ML-r²SCAN predicts that ZrAl in contact with HfSiO₄ (remark: a learned potential made the glass) has an unrelaxed W_sep of 1.8 J/m².

ML-r2SCAN+rVV10 with HSE06 band edges gives the graphite/ZrS₃ monolayer junction (remark: this method failed a lab check) a Schottky barrier to the conduction band of 0.2 eV.

ML-r2SCAN with hybrid band edges predicts that an Al₀.₇Ti₀.₃S₁.₆₅ gate dielectric on WS₂ monolayer (remark: a learned potential made the glass; this method failed a lab check) has a conduction band offset (CBO, Al₀.₇Ti₀.₃S₁.₆₅ relative to WS₂) of 0.7 eV.

ML-HSE predicts that Ca₂PoI₂ in P3̄m1 has an estimated band-gap energy of 3.0 eV.